- film of VN on H-terminated diamond(111): ML-r2SCAN interface energy 0.35 J/m²
- Hf5Si3 on α-Ga2O3(11-20): ML-r2SCAN interface energy -3.57 J/m²
- film of MgPd on 6H-SiC(000-1): ML-r2SCAN interface energy 1.80 J/m²
- film of NbNi3 on InGaAs2(001): ML-r2SCAN interface energy 0.89 J/m²
- film of Ta3B4 on GaP(001): ML-r2SCAN interface energy 1.56 J/m²
- Pd2Ga on 6H-SiC(0001): ML-r2SCAN interface energy 1.52 J/m²
- film of HfPd3 on ZnO(10-10): ML-r2SCAN interface energy 0.38 J/m²
- Mo3P on 4H-SiC(0001): ML-r2SCAN interface energy 1.95 J/m²
- film of Pd3B on H-terminated diamond(111): ML-r2SCAN interface energy 0.36 J/m²
- film of Nb3Au2 on ZnO(0001): ML-r2SCAN interface energy -0.88 J/m²
- NbZn3 on AlGaAs2(001): ML-r2SCAN interface energy 0.96 J/m²
- film of Ti2AlC on CdZnTe2(110): ML-r2SCAN interface energy 0.11 J/m²
- film of W5Si3 on AlSb(001): ML-r2SCAN interface energy 1.54 J/m²
- film of VPt2 on InAlP2(001): ML-r2SCAN interface energy 0.54 J/m²
- film of NbB2 on ZnTe(001): ML-r2SCAN interface energy 1.34 J/m²
- LaZn4 on AlGaN2(0001): ML-r2SCAN interface energy 0.99 J/m²